Read every value below as a machine-learned estimate of what the stated method would give, not as a calculation or measurement. Some random noise has been added.

In the surrogate HSE06 description of a pair of adjacent defects in germanium comprising substitutional La and the Zn_i defect, the defect binding energy (pair and separate parts all uncharged, positive means bound) is 2.5 eV.
Using surrogate HSE06, we find that the defect binding energy (pair and separate parts all uncharged, positive means bound) for a pair of adjacent defects in SiGe, ordered as zinc blende (the real alloy is random) comprising a single Ga atom replacing Si and In substituting for Ge is -0.1 eV.
In this work, the neutral binding energy (referenced to the two isolated neutral defects, positive if pairing is favoured) for substitutional Li on the Ge site with interstitial B as its nearest neighbour in SiGe (F-43m) at the surrogate HSE06 level is 4.9 eV.
Note on substitutional Na on the Si site and Cl at an interstitial site side by side in silicon: neutral-pair binding energy (positive when the pair is more stable than its separate neutral parts) with surrogate HSE06 is 2.8 eV.
This section concerns the 1NN complex of H substituting for Si with Zn substituting for Si in SiGe, ordered as zinc blende (the real alloy is random) (remark: all defects neutral), whose pair binding energy in surrogate HSE06 is 1.2 eV.
Surrogate HSE06 predicts the binding energy (energy released when two neutral defects form a neutral pair) for SiGe, ordered as zinc blende (the real alloy is random) containing S occupying one Si site and the Al_i defect as nearest neighbours to be 2.1 eV.
For Ag occupying one Si site adjacent to one vanadium atom in an interstitial position in silicon, the neutral complex binding energy at the surrogate HSE06 level of theory is 2.1 eV.
We consider Sb substituting for Si in the first coordination shell of a single Co atom replacing Si in Si (Fd-3m), for which the surrogate HSE06 binding energy (drop in energy from two distant neutral defects to one neutral pair) is 1.89 eV.
Density functional theory with surrogate HSE06 puts the binding energy (energy released when two neutral defects form a neutral pair) for SiGe, ordered as zinc blende (the real alloy is random) containing the Nb_Ge substitutional defect and the W interstitial as nearest neighbours at 1.49 eV.
For a complex of one vacancy and one Ga and three B on adjoining lattice sites in Ge, the total binding energy (neutral cluster relative to all its separate neutral parts, positive if bound) expected from surrogate HSE06 is 0.5 eV.
The value we adopt for the surrogate HSE06 interstitial trapping energy of the complex formed when one Ti atom in an interstitial position joins a vacancy decorated with four Mg on adjacent substitutional sites in Si (Fd-3m) (remark: all defects neutral) is 2.1 eV.
Density functional theory with surrogate HSE06 puts the neutral-state binding energy for Si (Fd-3m) with Zn at an interstitial site sitting right next to interstitial Pt at 1.0 eV.
For H at a site normally held by Si directly beside W substituting for Si in silicon, surrogate HSE06 gives the neutral-state binding energy as 2.4 eV.
Going by surrogate HSE06, the interstitial-to-cluster binding energy for a monovacancy with three Al substituted in its first shell in germanium after capturing one Ta atom in an interstitial position (remark: all defects neutral) should be 2.3 eV.
System: the nearest-neighbour pair of Ba at a site normally held by Si and Ag at an interstitial site in Si (Fd-3m); functional: surrogate HSE06; pair binding energy (energy of the isolated neutral defects minus that of the neutral pair): about 2.9 eV.
In surrogate HSE06, the sequential binding energy (energy with which the preformed neutral cluster holds one further neutral interstitial) associated with an extra B atom between lattice sites bound to the dopant-decorated vacancy Zn4V in silicon is 2.45 eV.
Surrogate HSE06 predicts the binding energy (neutral pair relative to its separate neutral parts, positive if bound) for the Ge monovacancy paired with substitutional Au on the Ge site at nearest-neighbour distance in Ge (Fd-3m) to be 1.4 eV.
